ML-DFT (r2SCAN) predicts that Sr7La14In2RuO33 (No. 14) has an ε_ion of 17.3.